ThTi2Se in Cmcm by ML-r²SCAN => resistivity times mean free path 22.4 ×10⁻¹⁶ Ω m²
Mg16GaAl12 in R3m by ML-r²SCAN => resistivity times mean free path 20.2 ×10⁻¹⁶ Ω m²
BaFeAl3 in Pm-3m by ML-r²SCAN => resistivity times mean free path 45.6 ×10⁻¹⁶ Ω m²
Sc3CuNi3P6Pt2 in I-4m2 by ML-r²SCAN => resistivity times mean free path 19.6 ×10⁻¹⁶ Ω m²
SnBi2Se in R-3m by ML-r2SCAN+rVV10 => resistivity times mean free path 39.8 ×10⁻¹⁶ Ω m²
ScPtGa2 in Fm-3m by ML-r²SCAN => resistivity times mean free path 13.1 ×10⁻¹⁶ Ω m²
Fe6Pd5Au in Immm by ML-r²SCAN => resistivity times mean free path 9.6 ×10⁻¹⁶ Ω m²
YScAl in P63/mmc by ML-r²SCAN => resistivity times mean free path 16.3 ×10⁻¹⁶ Ω m²
MnNbPt4 in C2/m by ML-r²SCAN => resistivity times mean free path 15.8 ×10⁻¹⁶ Ω m²
Ba3Ca3ZrAgAu2 in I4/mmm by ML-r²SCAN => resistivity times mean free path 32.5 ×10⁻¹⁶ Ω m²
Y5Rh2Sn in I4/mcm by ML-r²SCAN => resistivity times mean free path 25.9 ×10⁻¹⁶ Ω m²
CaSi6Sb6Ir4 in P21/c by ML-r²SCAN => resistivity times mean free path 96 ×10⁻¹⁶ Ω m²
Fe5Rh2Au in P4/mmm by ML-r²SCAN => resistivity times mean free path 11.0 ×10⁻¹⁶ Ω m²
GaFePd8RhW in Pmmm by ML-r²SCAN => resistivity times mean free path 19.3 ×10⁻¹⁶ Ω m²
Ac2Pd3Ge2 in P6/mmm by ML-r²SCAN => resistivity times mean free path 16.5 ×10⁻¹⁶ Ω m²
CaSr6Rh4 in P1 by ML-r²SCAN => resistivity times mean free path 42.4 ×10⁻¹⁶ Ω m²